| Formula | Space group | Theory | Result |
|---|---|---|---|
| YMnSbO₆ | P312 | ML-HSE06 hybrid DFT | optical permittivity ε_opt 4.3 |
| Cs₃AlS₃ | Pm | ML-r2SCAN meta-GGA | ion-clamped dielectric constant (r²SCAN) 3.4 |
| HgBe₄Se₅ | Cmc2₁ | ML-r2SCAN meta-GGA | ion-clamped dielectric constant (r²SCAN) 6.4 |
| Sc₂InFeO₆ | R3m | ML-r2SCAN meta-GGA | optical permittivity ε_opt 4.9 |
| SrNi₂(AsO₄)₂ | R-3 | ML-r²SCAN+U and HSE06 | optical permittivity ε_opt 3.4 |
| K₆Na₃SrAgAs₄ | P1 | ML-r²SCAN and r²SCAN+rVV10 | optical permittivity ε_opt 6.2 |
| PbTmCuSe3 | Pnma | ML-r2SCAN meta-GGA | ion-clamped dielectric constant (r²SCAN) 10 |
| K₂S | Fm-3m | ML-r²SCAN and r²SCAN+rVV10 | optical permittivity ε_opt 2.9 |
| Sr₄ZnSe₅ | P2₁ | ML-r2SCAN meta-GGA | ion-clamped dielectric constant (r²SCAN) 5.1 |
| La₂Cu₃SiSn₂O₁₂ | Fd-3m | ML-r2SCAN meta-GGA | optical permittivity ε_opt 4.9 |
| Ca₄In₂Te₂S₅ | P3m1 | ML-r²SCAN and r²SCAN+rVV10 | optical permittivity ε_opt 5.9 |
| ZnSiF₆ | R-3 | ML-r2SCAN meta-GGA | ion-clamped dielectric constant (r²SCAN) 2.1 |
| La₂CuTi₃O₁₀ | I-4m2 | ML-HSE06 hybrid DFT | optical permittivity ε_opt 4.8 |
| Ba₆Sn₂Sb₆O₂₅ | P6₃mc | ML-r2SCAN meta-GGA | ion-clamped dielectric constant (r²SCAN) 3.8 |
| MgGe₂O₅ | Pbam | ML-r2SCAN meta-GGA | optical permittivity ε_opt 3.5 |
| Cd₄O₂SeS | I-42m | ML-r2SCAN meta-GGA | ion-clamped dielectric constant (r²SCAN) 6.5 |
| SrFe₂O₄ | Pnma | ML-r2SCAN meta-GGA | optical permittivity ε_opt 5.9 |
| Y4CoTeSe6 | P63mc | ML-r²SCAN and PBEsol+U | optical permittivity ε_opt 9 |
| ordered Ta₀.₂₅Nb₀.₇₅InO₄ | C2/m | ML-HSE06 hybrid DFT | optical permittivity ε_opt 4.5 |
| Ba₉Bi₂Te₆ | P2₁/c | ML-HSE06 hybrid DFT | optical permittivity ε_opt 6.4 |
| ordered W₀.₂₅Mo₀.₇₅Se₂ | P-6m2 | ML-r²SCAN and r²SCAN+rVV10 | optical permittivity ε_opt 13 |
| GeS₂ | P2₁/c | ML-r2SCAN meta-GGA | ion-clamped dielectric constant (r²SCAN) 4.6 |
| CsCaWReO₈ | P3m1 | ML-r2SCAN meta-GGA | optical permittivity ε_opt 2.8 |
| Ca2Mn2Nb7Bi7O33 | Pm | ML-HSE06 hybrid DFT | optical permittivity ε_opt 5.2 |